According to ML-r2SCAN+U, BaTl2Cu2Ni2F11 (#1) has a ΔE_f of -2.3 eV per atom. At the ML-r²SCAN level, CsZn2(BO3)Cl2 (R32) shows a ΔE_f of -2.1 eV per atom. At the ML-r2SCAN+U level, Sr2LaTi3N9 (#2) shows a ΔE_f of -1.3 eV per atom. At the ML-r²SCAN level, Zr4Pt2O (I4/mmm) shows a ΔE_f of -1.5 eV per atom. According to ML-r²SCAN, Ca6Y9B10Ir35 (P21) has a ΔE_f of -0.8 eV per atom. At the ML-r²SCAN level, Hf17W9N5 (P2/m) shows a ΔE_f of -0.7 eV per atom. According to ML-r2SCAN+rVV10, Cs2W2O7 (#14) has a ΔE_f of -2.4 eV per atom. According to ML-r²SCAN, Sc6AlSb2 (#189) has a ΔE_f of -0.7 eV per atom. According to ML-r2SCAN+rVV10, Hg3GeTe2F6 (#164) has a ΔE_f of -1.7 eV per atom. According to ML-r²SCAN, Ga7Sn8WF40 (#2) has a ΔE_f of -2.6 eV per atom. At the ML-r²SCAN level, La2PF2 (#164) shows a ΔE_f of -3.2 eV per atom. According to ML-r²SCAN, MoO(Sb2O7) (#62) has a ΔE_f of -1.6 eV per atom. At the ML-r2SCAN+rVV10 level, NiZnSe (#164) shows a ΔE_f of -0.3 eV per atom. According to ML-r²SCAN, Sc6Ge (#57) has a ΔE_f of -0.3 eV per atom. At the ML-r²SCAN level, Se5S (C2/c) shows a ΔE_f of 0.1 eV per atom. At the ML-r²SCAN level, La3RuSi3 (#12) shows a ΔE_f of -0.8 eV per atom. At the ML-vdW-DF-cx level, CaPS (#36) shows a ΔE_f of -1.4 eV per atom. At the ML-r²SCAN level, SrGeOsO5 (#15) shows a ΔE_f of -1.9 eV per atom. According to ML-r²SCAN, Nb6PbSi (#210) has a ΔE_f of -0.2 eV per atom. According to ML-r²SCAN, Mg5Ni3O8 (#139) has a ΔE_f of -2.3 eV per atom. According to ML-r²SCAN, EuNiAs2 (Cmcm) has a ΔE_f of -0.9 eV per atom. According to ML-r²SCAN, CaPdSi2 (Cmcm) has a ΔE_f of -0.7 eV per atom. According to ML-r²SCAN, Ba(BF4)2 (C2/m) has a ΔE_f of -3.5 eV per atom. According to ML-r²SCAN, TiTeAl (Amm2) has a ΔE_f of -0.5 eV per atom.